A fitted model's guesses for possibly hypothetical materials (not first-principles results)

| Crystal | Space group | Case | Functional | Result |
|---|---|---|---|---|
| PbHg<sub>4</sub>Zn<sub>2</sub>Sr<sub>2</sub>F<sub>18</sub> | #162 | - | ML-r²SCAN | mean lattice thermal conductivity with one isotope of each element at 300 K by the Boltzmann equation in r2SCAN 1.1 W/(m K) |
| Cd<sub>4</sub>LiSb<sub>3</sub>O<sub>12</sub> | #146 | T = 300 K | ML-r²SCAN | isotopically pure lattice thermal conductivity 4 W/(m K) |
| lutetium chromium oxide LuCrO<sub>4</sub> | #13 | T = 300 K | ML-r²SCAN+U | isotopically pure lattice thermal conductivity 5 W/(m K) |
| lithium magnesium gallium sulfide LiMg<sub>2</sub>GaS<sub>4</sub> | #121 | - | ML-r²SCAN | mean lattice thermal conductivity with one isotope of each element at 300 K by the Boltzmann equation in r2SCAN 14 W/(m K) |
| hafnium tin oxide Hf<sub>3</sub>SnO<sub>8</sub> | #65 | temperature: 300 | ML-r²SCAN | mean lattice thermal conductivity with one isotope of each element at 300 K by the Boltzmann equation in r2SCAN 23 W/(m K) |
| barium phosphide BaP<sub>2</sub> | #62 | T = 300 K | ML-r²SCAN | isotopically pure lattice thermal conductivity 1.5 W/(m K) |
| ScWN3 | R-3 | - | ML-r²SCAN | mean lattice thermal conductivity with one isotope of each element at 300 K by the Boltzmann equation in r2SCAN 12 W/(m K) |
| YSiCl<sub>7</sub> | #4 | T = 300 K | ML-r²SCAN | isotopically pure lattice thermal conductivity 0.4 W/(m K) |